# ML estimates

HfV$_{2}$O$_{7}$ (hafnium vanadate) (No. 169) by ML-r2SCAN and HSE06 -> static dielectric constant 11.1
glassy hafnium scandium oxynitride (Sc/(Hf+Sc) = 0.21, N/(N+O) = 0.5) by ML-r2SCAN+rVV10 (remark: a learned potential made the glass) -> Young's modulus 161 GPa
BeZn2Te3 (Cc) by ML-r2SCAN meta-GGA -> formation energy -0.52 eV/atom
HgTe$_{4}$Y$_{5}$ (310) (No. 87) by ML-r2SCAN+rVV10 -> work function 3.26 eV
Bi$_{5}$Cu$_{2}$Li$_{6}$Sn$_{3}$ (0001) (No. 143) by ML-r2SCAN+rVV10 -> surface energy 0.42 J/m2
Ag$_{2}$Ba$_{3}$ (No. 148) by ML-r2SCAN meta-GGA -> plasma frequency 1.67 eV
Gd$_{3}$O$_{5}$PTi (110) (No. 36) by ML-r2SCAN meta-GGA -> ionization potential 3.82 eV
IrSr$_{3}$Te$_{4}$ (No. 166) by ML-r2SCAN meta-GGA -> formation energy -1.33 eV/atom
NiPdN (P-6m2) by ML-r2SCAN meta-GGA -> shear modulus 51 GPa
InO$_{6}$RhV (001) (No. 63) by ML-r2SCAN meta-GGA -> surface energy 0.95 J/m2
Pd$_{3}$P–Si(100) interface by ML-r2SCAN meta-GGA -> interface energy 0.10 J/m²
Al$_{31}$Ge$_{16}$S$_{16}$Sb (No. 3) by ML-r2SCAN meta-GGA -> hole mass 0.93 m_e
Ag2OSiTe4 (Fmm2), (111) surface by ML-r2SCAN+rVV10 -> surface energy 0.28 J/m2
AuCrRhSc (No. 123) by ML-r2SCAN meta-GGA -> shear modulus 51 GPa
Ir (iridium) (No. 225), dilute limit of Mo doping by ML-r2SCAN meta-GGA -> heat of solution from its element -1.18 eV
ScPt12B6 (Cmc21), (110) surface by ML-r2SCAN meta-GGA -> work function 5.01 eV